Approximate values from a learned model for materials that may not exist (not calculations).

## orthorhombic Hg6SnWS8 (Pbcm, #57), Hg_Sn–Sn_Hg double antisite, charge: 0
ML-r²SCAN results
formation energy of a close antisite pair: 0.23 eV

## cobalt containing dissolved bromine at 850 kelvin
ML-r²SCAN results
grain boundary segregation free energy: -1.18 eV

## trigonal Ba7AlNi2 (P3m1, #156)
ML-r²SCAN results
Drude plasma frequency: 1.40 eV

## orthorhombic Cu4BeFePd2S8 (Amm2, #38)
ML-HSE06 results
predicted E_g: 0.00 eV

## trigonal ordered MgSe0.5Te0.5(11-20) surface (P3m1, #156), from the bulk band edges
ML-HSE06 results
E_vac − E_VBM: 6.16 eV

## BaZrO3(100) deposited on HgCdTe2(001) [zincblende (100)]
ML-r2SCAN+rVV10 with HSE06 band edges results
valence band offset (BaZrO3 relative to HgCdTe2): -1.87 eV

## monoclinic HgIn4P4S (Cm, #8), phosphorus vacancy migration, ion charge: 2, path: the easiest
ML-r2SCAN+rVV10 on a learned potential's paths results
diffusion barrier: 1.35 eV

## Zr2Pd on Si(110)
ML-r2SCAN with HSE06 band edges results
remark: this method failed a lab check
electron injection barrier: 0.34 eV

## Cu2In2Te3S (C2), Sn on In's site
ML-HSE06 results
remark: further charges may be stable
(+1/0) charge transition level above the VBM: 0.77 eV

## orthorhombic Ba2Ge (Pnma, #62), barium self-interstitial, optimal growth conditions for forming the defect
ML-r2SCAN with HSE06 band edges results
remark: further charges may be stable
defect formation energy E^f for a mid-gap Fermi level: 1.65 eV

## AlPO4(10−12) with a TiN(001) overlayer
ML-r2SCAN+rVV10 with HSE06 band edges results
electron injection barrier: 1.58 eV

## a-SiO2/a-HfO2 (oxide layer: 75% Sc + 25% Nb)
ML-r²SCAN results
remark: a learned potential made the glass; this method failed a lab check; the HfO2 is largely crystalline
threshold voltage shift ΔV_th: -0.095 V

## amorphous Cu69Si31 oxide
ML-r2SCAN+rVV10 results
remark: a learned potential made the glass
formation energy per atom (E_form): -1.89 eV/atom

## orthorhombic Sc3Ba3Ni4N4 (Immm, #71)
ML-r²SCAN results
predicted E_g: 0.00 eV

## amorphous hafnium yttrium aluminum oxide (Hf0.7Y0.17Al0.13O1.85)
ML-r2SCAN with HSE06's shift results
remark: a learned potential made the glass; this method failed a lab check
predicted optical band gap (Tauc): 5.55 eV

## rhombohedral CuInO3 (R3m, #160)
ML-r²SCAN results
remark: without LO-TO splitting
maximum zone-center phonon frequency (no LO-TO splitting): 654 cm-1